Rough figures, taken from calculations and perturbed at random.

Approximate DFT (r2SCAN) puts the energy of segregation to the interface from within Si₀.₇₅Ge₀.₂₅ for B in place of Ge or Si at the interface of Si on Si0.75Ge0.25(001) (0.83×10¹⁴ per cm²) (remark: the alloy is an ordered stand-in) at about 0.0 eV.
Within the approximate hybrid DFT (HSE06) approximation, the metastable (1-/0) level's depth below the conduction band minimum for the Sr_La–Sr_La complex in hexagonal La₂O₃ (No. 164) (remark: the host may rearrange around Sr_La–Sr_La(0)) takes the value 3.27 eV.
The value we adopt for the approximate hybrid DFT (HSE06) association energy (neutral defects, positive means attraction) of the V_Se–V_Se complex in ZnSe is about 1.10 eV.
We consider a HfS₂/MoSi₂N₄ heterobilayer, for which the approximate r2SCAN+rVV10 with HSE06 band edges Ec(HfS₂) - Ec(MoSi₂N₄) is -1.52 eV.
The approximate hybrid DFT (HSE06) association energy (Ta_Hf³⁻ + Y_Hf¹⁻ ⇌ (Ta_Hf-Y_Hf)⁴⁻, positive means attraction) for the Ta_Hf–Y_Hf complex in ordered Hf₀.₅Zr₀.₅O₂ (No. 7, ordered alloy phase) (remark: some electrons of Ta_Hf–Y_Hf(-4) may be the host's own; some electrons of Ta_Hf(-3) may be the host's own) is -0.3 eV.
[approximate DFT (r2SCAN)] The ΔG_seg at grain boundaries for Au dissolved in Pt at 500 K is about -0.41 eV.
For a system consisting of Sr on Zr's site next to a vacancy of O in monoclinic ZrO2 (P21/c) (remark: the host may rearrange around Sr_Zr–v_O(+2)), the approximate PBE0 (0/2+) level relative to the valence band maximum is about 1.7 eV.
The table lists the approximate hybrid DFT (HSE06) association energy (neutral defects, positive means attraction) for the C_O–Gaᵢ complex in beta-Ga₂O₃ as about 3.3 eV.
Next is oxygen occupying the arsenic site at the boundary between the In₀.₂₅Ga₀.₇₅As layer and the underlying GaAs(001) (0.78 × 10¹⁴ atoms per square centimeter), where approximate DFT (r2SCAN) puts the energy of segregation to the interface from within GaAs at -0.4 eV.
The (3-/1-) level relative to the valence band maximum that approximate hybrid DFT (HSE06) assigns to the Si_Hf–Y_Hf complex in HfO₂ (No. 29) is 4.77 eV.
For the F_O–Hᵢ complex in HfSiO₄ (No. 141), the association energy (F_O¹⁺ + Hᵢ¹⁺ ⇌ (F_O-Hᵢ)²⁺, positive means attraction) expected from approximate PBE0 is -0.36 eV.
The solute partitioning energy from silicon into Si₀.₇₅Ge₀.₂₅ for the Si₀.₇₅Ge₀.₂₅/Si(110) heterojunction with Cl incorporated interstitially at the interface (1.19 × 10¹⁴ atoms per square centimeter) (remark: the alloy is an ordered stand-in), according to approximate hybrid DFT (HSE06), is about -0.04 eV.
What does approximate r2SCAN+rVV10 with HSE06 band edges give for the Ec(Mo₀.₇₅W₀.₂₅Se₂) - Ec(HfSe₂) of Mo0.75W0.25Se2 on HfSe2? about 1.0 eV.
Within the approximate hybrid DFT (HSE06) approximation, the association energy (neutral defects, positive means attraction) for the F_O–Hᵢ complex in rutile GeO₂ (No. 136) takes the value about -0.1 eV.
Density functional theory with approximate hybrid DFT (HSE06) puts the highest solute-jump saddle-point energy Esp for Sn migration by the vacancy mechanism in SiC (P63mc, 4H, on Si's site, paired with a vacancy of Si, charge -2, unpaired electrons: 2) at 1.93 eV.
With approximate hybrid DFT (HSE06), the (0/2+) level relative to the valence band maximum for the Ga_Ti–Mg_Ti complex in rutile TiO₂ (remark: sensitive to the host's soft mode; the host may rearrange around Ga_Ti–Mg_Ti(+2); Ga_Ti–Mg_Ti(0) may not be converged) is 0.47 eV.
